# Neural-network predictions for materials that may not exist (not calculations)

When the hexagonal Hf(0001)/tetragonal HfGeO4(103) interface is calculated with ML-r2SCAN+rVV10 (remark: this method failed a lab check), the ideal work of separation (W_sep) is 3.80 J m-2.

We ran ML-DFT-r2SCAN on Mo on H-terminated diamond(111) and found that its interface energy per unit area is 2.12 J m-2.

We ran ML-DFT-r2SCAN on the (010) AgNiIn4 surface [Cmcm] and found that its work function φ is 4.20 eV.

When FeOBr [P3m1] (at T = 300 K) is calculated with ML-r2SCAN+U, the isotope-pure lattice thermal conductivity (LTC) is 9.8 W m-1 K-1.